Machine-learning estimates, not calculations

* tetragonal Mo2N(100)/orthorhombic Cu3Ge(001) interface: estimated r²SCAN+rVV10 separation work 2.78 J/m^2